# Predictions of a model fitted to DFT (not simulated directly)

ordered Sr1.75Ca0.25PdF8 in No. 98, T = 300 K by ML-r2SCAN+U → isotopically pure lattice thermal conductivity 1.23 W/(m K)
La2PrH9N3Cl9 in P-1 by ML-r2SCAN+rVV10 → energy of formation -1.58 eV/atom
VSi2/GaAs(110) metal-semiconductor junction by ML-r²SCAN → interface energy 1.65 J/m²
F-43m ZnS(110) on Cmc21 Si2N2O(100), fit 2 by ML-r2SCAN+rVV10 (remark: this method failed a lab check) → work of separation 1.82 J/m²
CaTb2Se4 in No. 62, (010) slab by ML-r2SCAN+rVV10 → surface energy 0.80 J/m2
Mg2Zn2Te2SO in No. 1, T = 300 K by ML-r2SCAN+rVV10 → isotopically pure lattice thermal conductivity 6.6 W/(m K)
LaCu3Se3 in No. 148, Cu(i) diffusion, ion charge: 1, path: the easiest by ML-HSE06 on a learned potential's paths → migration barrier 0.28 eV
Zr2N2Po in No. 15, Zr vacancy hopping, ion charge: 2, path: the easiest by ML-HSE06 on a learned potential's paths → migration barrier 2.26 eV